Predictions of a model fitted to DFT for known or invented materials (not simulated directly):

compound	space group	method	largest atom-resolved magnetic moment [Bohr magnetons]
V16Re15Br	Cm	ML-r2SCAN	0.6